At the ML model of the study of adsorption in HSE06+D4 (starting from r²SCAN's structures) level, the (10-10) surface plane of vanadium monoarsenide (VAs) in #194 shows a N* adsorption energy ΔE_ads (hybrid DFT, HSE06+D4) of -0.2 eV.
According to ML-DFT-r2SCAN, the (100) surface of Ba3Sr2Ir in C2/c has an E_ads of OH (r2SCAN) of -2.4 eV.
According to an ML model of the study of adsorption in HSE06+D4 (starting from r²SCAN's structures), the (10-14) surface of CoGa(AcO3)2 in R-3 has a NH3 adsorption energy (HSE06+D4) of -1.5 eV.
According to ML-RPBE, the (121) surface of Ti4TaC4 in I4/m has a RPBE-calculated carbon adsorption energy ΔE_C* of 0.5 eV.
According to an ML model of the study of adsorption in HSE06 (starting from r²SCAN's structures), the Pt2NiFe (101) surface in #140 has an E_ads of HCOO (HSE06) of -1.5 eV.
At the ML model of the study of adsorption in HSE06+D4 (starting from r²SCAN's structures) level, the Li2SrGeS4 (102) surface in #121 shows a CO adsorption energy (HSE06+D4) of -0.5 eV.
According to ML-BEEF-vdW, on RPBE's structures, the ZnAl3 (111) surface in #136 has an adsorption energy ΔE_O calculated with the BEEF-vdW functional of -1.7 eV.
According to ML-DFT-r2SCAN, the SrIn2Al2 (001) surface in #139 has an E_ads of H2O (r2SCAN) of -0.7 eV.
At the ML model of the study of adsorption in HSE06+D4 (starting from r²SCAN's structures) level, the (010) surface of Ag2MgGeS4 in Pc shows a S* adsorption energy ΔE_ads (hybrid DFT, HSE06+D4) of 0.7 eV.
According to ML-DFT-r2SCAN, the (100) surface of TiPt9Au3 in Pm-3m has a DFT-r2SCAN adsorption energy of atomic nitrogen of 0.6 eV.
According to ML-DFT-r2SCAN, the La2Zn2In (201) surface in #127 has an E_ads of H2O (r2SCAN) of -0.8 eV.
According to ML-DFT-r2SCAN, the Mg2Au4ZnGe (01-12) surface in #166 has an E_ads of CO (r2SCAN) of -0.4 eV.
At the ML-RPBE level, the Er2CuGa (113) surface in #123 shows a RPBE-calculated hydrogen adsorption energy ΔE_H* of -0.7 eV.
At the ML-BEEF-vdW, on RPBE's structures level, the V12CoGe3 (001) surface in #47 shows an adsorption energy ΔE_O calculated with the BEEF-vdW functional of -2.6 eV.
At the ML model of the study of adsorption in HSE06 (starting from r²SCAN's structures) level, the Ti2Pt2In (100) surface in #127 shows an E_ads of CH3 (HSE06) of 0.1 eV.
According to ML-BEEF-vdW, on RPBE's structures, the (10-10) surface of V6Ni5 in P63/mmc has an adsorption energy ΔE_H calculated with the BEEF-vdW functional of -0.9 eV.
According to ML-RPBE, the (100) surface plane of triiron nitride (Fe3N) in #44 has a RPBE-calculated oxygen adsorption energy ΔE_O* of -0.4 eV.
At the ML-DFT-r2SCAN level, the GaSnO2 (01-12) surface in #166 shows an E_ads of CO (r2SCAN) of -0.4 eV.
At the ML model of the study of adsorption in HSE06 (starting from r²SCAN's structures) level, the Ni5Se8 (111) surface in #216 shows an E_ads(H) from HSE06 of -0.1 eV.
At the ML-RPBE level, the (0001) surface plane of titanium disulphide (TiS2) in #164 shows an energy of adsorption of CO (GGA-RPBE) of -0.1 eV.
At the ML model of the study of adsorption in HSE06+D4 (starting from r²SCAN's structures) level, the Sc3C2I (010) surface in #71 shows an OH adsorption energy (HSE06+D4) of -1.3 eV.
At the ML-RPBE level, the (112) surface plane of barium dicarbide (BaC2) in #119 shows a RPBE-calculated oxygen adsorption energy ΔE_O* of 0.6 eV.
At the ML-BEEF-vdW, on RPBE's structures level, the YScRuPt (111) surface in #99 shows an adsorption energy ΔE_O calculated with the BEEF-vdW functional of -2.0 eV.
At the ML-RPBE level, the (100) surface of MgTi2S4 in Fd-3m shows an energy of adsorption of OH (GGA-RPBE) of -0.8 eV.
At the ML-RPBE level, the C5B6 (010) surface in #65 shows an energy of adsorption of CO (GGA-RPBE) of -0.5 eV.
According to ML-RPBE, the (130) surface of Zr3TiBiAsN in Cmcm has a RPBE-calculated hydrogen adsorption energy ΔE_H* of -1.0 eV.
At the ML-DFT-r2SCAN level, the Ni2CuGe4 (0001) surface in #166 shows a DFT-r2SCAN adsorption energy of atomic nitrogen of 1.4 eV.
According to an ML model of the study of adsorption in HSE06 (starting from r²SCAN's structures), the LaPdSi3 (20-1) surface in #10 has an E_ads(H) from HSE06 of -0.5 eV.
According to an ML model of the study of adsorption in HSE06 (starting from r²SCAN's structures), the Y9Mg4Ir (10-11) surface in #194 has an E_ads(O) from HSE06 of -3.6 eV.
According to an ML model of the study of adsorption in HSE06+D4 (starting from r²SCAN's structures), the Sn2HfN3 (10-12) surface in #164 has a S* adsorption energy ΔE_ads (hybrid DFT, HSE06+D4) of -0.8 eV.
At the ML model of the study of adsorption in HSE06+D4 (starting from r²SCAN's structures) level, the (111) surface of Ca3WO6 in Ia-3 shows a H* adsorption energy ΔE_ads (hybrid DFT, HSE06+D4) of -0.1 eV.
At the ML-RPBE level, the ZrMoSn4 (20-1) surface in #8 shows an energy of adsorption of CO (GGA-RPBE) of -1.4 eV.